Properties predicted by machine learning:

PbPd2(TeO3)2F2 (P21)
functional: ML-r2SCAN
universal elastic anisotropy index: 1.1

Ti4CuY5 (#123)
functional: ML-r2SCAN
universal elastic anisotropy index: 0.26